# Learned estimates of DFT results for materials that may not exist

Ag2BaSnSe4(001) [I222]/Ba2ZnO3(001) [C2/c] interface
functional: ML-r2SCAN+rVV10
remark: this method failed a lab check
ideal work of separation (W_sep): 0.8 J/m2

MgS(100) [Fm-3m]/ZnIn2Te4(100) [I-4] interface
functional: ML-r2SCAN+rVV10
remark: this method failed a lab check
ideal work of separation (W_sep): 0.2 J/m2

Pt(100) [Fm-3m]/InGaP2(100) [P-4m2] [zincblende (110)] interface
functional: ML-r2SCAN+rVV10
remark: this method failed a lab check
ideal work of separation (W_sep): 3.4 J/m2

Fm-3m YP(100) on P42/mnm SnO2(100), fit 3
functional: ML-r2SCAN+rVV10
remark: this method failed a lab check
ideal work of separation (W_sep): 1.1 J/m2

CaAl4O7(110) [C2/c]/Bi4Ge3O12(100) [I-43d] interface
functional: ML-r2SCAN+rVV10
remark: this method failed a lab check
ideal work of separation (W_sep): 1.8 J/m2

NbIr3(111) [Pm-3m]/InAs(110) [F-43m] interface
functional: ML-r2SCAN+rVV10
remark: this method failed a lab check
ideal work of separation (W_sep): 2.4 J/m2

La10Si8O3(10-10) [P6/mmm]/Se(10-10) [P3121] interface
functional: ML-r2SCAN+rVV10
remark: this method failed a lab check
ideal work of separation (W_sep): 2.6 J/m2

PbTi3O7(100) [P21/m]/AgGaS2(101) [I-42d] interface, coincidence cell 2
functional: ML-r2SCAN+rVV10
remark: this method failed a lab check
ideal work of separation (W_sep): 0.7 J/m2